{"formula": "Ti3Cu2Ga2Zn2", "sg": "Pm", "xc": "ML-DFT (r2SCAN)", "absolute spin polarisation at the Fermi level [%]": 1.0}
{"formula": "LiLaN₄H₈", "sg": "P2₁/c", "xc": "ML-r²SCAN + SOC", "valence-band linear Rashba/Dresselhaus spin-splitting coefficient [eV Å]": 0.0000}
{"formula": "Fm-3m CoSi2(111) on R-3m BaGeF6(11-20), fit 3", "xc": "ML-r²SCAN+rVV10 with HSE06 band edges", "remark": "this method failed a lab check", "hole Schottky barrier [eV]": 6.61}
{"formula": "LiZrPdAl", "sg": "F-43m", "xc": "ML-DFT (r2SCAN)", "bandgap calculated with spin–orbit coupling (SOC) [eV]": 0.86}